None of the values below was calculated or measured; each is a machine-learned estimate of what the named method would yield. Some random noise has been added.

The entry for Mo2N(100) coated with In(101), with 1.29 ML of nitrogen at the boundary (remark: not checked against measurements) records the surrogate DFT-r2SCAN relaxed work of adhesion as about 0.1 J/m2.
Entry for Al(111) on B-terminated TaB2(0001) with an amount of fluorine equivalent to 0.11 ML where the two meet (remark: not checked against measurements): surrogate DFT-r2SCAN work of separation after relaxation = about 1.29 J/m2.
Evaluating the relaxed work of separation for the interface between Au(001) and Al-terminated Nb2AlC(0001) containing chlorine at 5.0 atoms per nm² (remark: this method has passed no lab check, and failed one on pairs that react) with surrogate r2SCAN+rVV10 gives about 1.6 J/m2.
Method: surrogate r2SCAN+rVV10; property: relaxed work of separation; structure: the Ag(001)/corundum-structured In2O3(0001) stack with 3.2 atoms/nm² of chlorine between the layers (remark: this method failed a lab check: a work of adhesion's change between two substrates); value: about 0.6 J/m2.
The table lists the surrogate DFT-r2SCAN work of separation (relaxed, with the impurity staying on whichever surface gives the lower energy) for TiN(001)/TaN-terminated Ta2N(11-21) with 1.1e15 sulfur atoms per square centimetre between film and substrate (remark: not checked against measurements) as about 0.8 J/m2.
The surrogate DFT-r2SCAN prediction for the work of separation (relaxed separated slabs minus the joined interface, per unit area, with the impurity on its preferred side) of Ni(001) bonded to corundum-structured Al2O3(11-20) with 7.0e14 atoms/cm² of phosphorus in between (remark: not checked against measurements) is 0.71 J/m2.
For the Na(110)/Ti-terminated Ti5Si3(10-11) junction incorporating 9.0 aluminum atoms per square nanometre (remark: this method has passed no lab check, and failed one on pairs that react), the work of adhesion (energy per area to part the interface into relaxed surfaces, leaving the impurity where the energy is lower) expected from surrogate r2SCAN+rVV10 is 1.2 J/m2.
For Ru(0001) bonded to B-terminated ZrB2(0001) with boron at a coverage of 0.62 ML in between (remark: this method has passed no lab check, and failed one on pairs that react), the surrogate r2SCAN+rVV10 relaxed adhesion energy (work per area to split the interface, minimized over which surface keeps the impurity) is about 4.5 J/m2.
The film-substrate work of separation (including relaxation, with the impurity remaining on the surface where it is more stable) for a layer of Ag(001) on a substrate of PdCoO2(01-12) with titanium at 8.1 atoms per nm² sandwiched between them (remark: not checked against measurements), according to surrogate DFT-r2SCAN, is about 0.24 J/m2.
